Machine-learning estimates, not calculations

m-HfO2, La_Hf–O_i
functional: ML-predicted HSE06 hybrid DFT
complex binding energy for La_Hf^- + O_i^0 -> (La_Hf–O_i)^- (> 0 is attractive): 0.58 eV

alpha-quartz O2Si (space group P3_221), Sb_Si–Sn_Si
functional: surrogate HSE06 hybrid DFT
complex binding energy for Sb_Si^- + Sn_Si^0 -> (Sb_Si–Sn_Si)^- (> 0 is attractive): 0.6 eV